- Si2SnPd3RuW (I-4m2): ML-r2SCAN position of the lowest plasmon resonance 18.5 eV
- La3Mg3RhPdCu (P-6): ML-r2SCAN position of the lowest plasmon resonance 11.4 eV
- PdAg2Au6 (C2/m, No. 12): ML-r2SCAN position of the lowest plasmon resonance 20.5 eV
- Ca4CuMg (C2/c, No. 15): ML-r2SCAN position of the lowest plasmon resonance 9.3 eV
- Sr5Be4Zn4 (I4/m, No. 87): ML-r2SCAN position of the lowest plasmon resonance 10.2 eV
- SrCa2Sn (Cmcm, No. 63): ML-r2SCAN position of the lowest plasmon resonance 10.1 eV
- Ga15Cu3Ge10Pd2 (P4/mmm, No. 123): ML-r2SCAN position of the lowest plasmon resonance 15.1 eV
- Ca10Al16V4Ge (Cm, No. 8): ML-r2SCAN position of the lowest plasmon resonance 13.4 eV
- Ba3PdAg2 (P-62m, No. 189): ML-r2SCAN position of the lowest plasmon resonance 7.0 eV
- Ca10Ga15Co2Cu3 (C2/m): ML-r2SCAN position of the lowest plasmon resonance 13.0 eV
- Sc2TiP2 (P4/mbm, No. 127): ML-r²SCAN+rVV10 position of the lowest plasmon resonance 18.1 eV
- Si2RhPt (Pmma, No. 51): ML-r2SCAN position of the lowest plasmon resonance 21.0 eV
- K3Pt4Cd4 (Pn-3m, No. 224): ML-r2SCAN position of the lowest plasmon resonance 7.9 eV
- Zr5Ni2Pt (I4/mcm): ML-r2SCAN position of the lowest plasmon resonance 15.7 eV
- Hf4CoNi5 (P4/mmm, No. 123): ML-r2SCAN position of the lowest plasmon resonance 15.8 eV
- Mg2YCu2 (R-3c): ML-r2SCAN position of the lowest plasmon resonance 12.2 eV
- PdGeTe4 (C2/c, No. 15): ML-r²SCAN+rVV10 position of the lowest plasmon resonance 16.8 eV
- Zn9Ag4As3O4 (R3m, No. 160): ML-r2SCAN position of the lowest plasmon resonance 8.3 eV
- Ge2Pd7Sc2 (C2/m, No. 12): ML-r2SCAN position of the lowest plasmon resonance 11.8 eV
- Zr2Ru5ZnSi2 (P4/mbm, No. 127): ML-r2SCAN position of the lowest plasmon resonance 20.7 eV
- Ca2LaMg2Zn5 (P-3m1, No. 164): ML-r2SCAN position of the lowest plasmon resonance 11.5 eV
- PbIr2B4 (Immm): ML-r2SCAN position of the lowest plasmon resonance 20.5 eV
- Hf2MoGe2 (P4/mbm, No. 127): ML-r2SCAN position of the lowest plasmon resonance 19.6 eV
- AuIr2Zn9 (P6/mmm, No. 191): ML-r2SCAN position of the lowest plasmon resonance 14.2 eV